Estimates, from a fitted model

Columns: ML-estimated Debye temperature [K]; ML-estimated atomic volume [Å³]; ML-estimated melting point [K]; ML-estimated formation enthalpy [eV/atom]
Co3Cr2HgSe7: 233 18.90 1200 -0.49
As3Mo3Rb2: 186 25.3 1400 -0.36
Ge2Ru3Y: 384 16.40 1900 -0.51
CaNi2Sn: 280 17.80 1400 -0.38
KNi2Sb2: 187 22.9 1100 -0.35
Ag2Cu: 251 15.32 1200 0.04
CoMnNiO4Pt: 396 10.69 1600 -1.3
CFe2Pd: 346 11.00 1400 0.01
FeSe1.75W0.25: 233 19.10 1300 -0.40
Nb0.77Mo0.23: 297 17.32 2500 -0.07
YbHCu4: 286 12.66 1100 -0.21
BaCu2O4: 313 13.63 1500 -1.5
Er4NiSn: 212 25.1 1400 -0.55
N3TaTiV: 631 9.84 2400 -1.4
CePd2Ta2: 194 19.33 1700 -0.42
NiPdSb: 262 15.63 1300 -0.38